a (10-17)-oriented ZnPd2Ti4 surface (space group R-3m) was studied in ML-DFT (r2SCAN), where its work function equals 4.0 eV.
Within ML-r2SCAN+rVV10, a (102)-oriented Si2Te3 surface (space group Pnma) is found to have a work function of 4.8 eV.
The (100) surface of CeIrGe3 (space group I4mm) was studied in ML-DFT (r2SCAN), where its work function equals 4.1 eV.
Within ML-DFT (r2SCAN), a (01-18)-oriented Zr18B surface (space group R-3m) is found to have a work function of 3.5 eV.
Within ML-DFT (r2SCAN), a (01-12)-oriented Sc2InP3 surface (space group P-3m1) is found to have a work function of 4.5 eV.
a (210)-oriented HgRuPr4 surface (space group F-43m) was studied in ML-r2SCAN+rVV10, where its work function equals 3.0 eV.
Within ML-r2SCAN+rVV10, a (10-11)-oriented Au2Mo surface (space group P6/mmm) is found to have a work function of 5.0 eV.
Within ML-r2SCAN+rVV10, the (102) surface of La2Au2CO (space group P2/m) is found to have a work function of 3.0 eV.